Estimates, from a fitted model

Columns: ML-estimated Debye temperature [K]; ML-estimated formation enthalpy [eV/atom]
TaAs2Ru2 = 310 -0.45
Fe<sub>0.2</sub>Ni<sub>2.8</sub>P = 380 -0.48
MgPdTb = 210 -0.69
Mn<sub>0.776</sub>Be<sub>0.194</sub>P<sub>2</sub> = 720 -0.43
Pr<sub>2</sub>Pd<sub>7</sub>B<sub>3</sub> = 270 -0.64
B2LuNNi2 = 390 -0.77
Ar0.95Cd0.05 = 100 -0.9
Co<sub>2</sub>CuIn<sub>9</sub> = 230 -0.07
PRu<sub>3</sub>Sr = 290 -0.41
Sn<sub>3</sub>Ru<sub>7</sub> = 290 0.02
Ni<sub>0.87</sub>Zn<sub>0.13</sub> = 430 -0.10
Ca<sub>2</sub>Gd<sub>3</sub>Ni<sub>6</sub> = 240 -0.29
SrSi<sub>3</sub> = 410 -0.29
CaRu<sub>2</sub> = 290 -0.05
ZrPt<sub>2</sub> = 250 -1.0
TiNbTaSb<sub>3</sub> = 310 -0.46